All values below are estimates from a machine-learned model of what the named method would give, not calculations or measurements. Some random noise has been added.

For Al at a site normally held by Si located at the Si(110)/Pt7Cu boundary (remark: an idealized interface), the solute segregation energy (energy with the dopant at its preferred interface site less that with it in the semiconductor) expected from estimated r2SCAN is -1.2 eV.
Here the segregation energy (dopant energy at the best interface site minus that inside the semiconductor) for an interface between Ni5Ga3 (relaxed from COD 1523251) and Si(111) containing an extra F atom between lattice sites (remark: an idealized interface) is given by estimated r2SCAN as -2.4 eV.
If you need the interfacial segregation energy (energy at the preferred interface site, taking the semiconductor interior as zero) for interstitial Pt at an interface site in the amorphous TaYO4/Si(001) stack (remark: an idealized interface; a learned potential made the glass), estimated r2SCAN gives about -0.8 eV.
If you need the segregation energy (energy change on moving the dopant from inside the semiconductor to its most stable interface site) for Pb on Si(111) with interstitial Co at the interface (remark: an idealized interface), estimated r2SCAN gives -1.21 eV.
In the estimated r2SCAN description of an interstitial H atom placed at the LaSi-on-Ge(110) interface (remark: an idealized interface), the interface segregation energy (lowest-energy interface site minus semiconductor bulk site) is -1.23 eV.
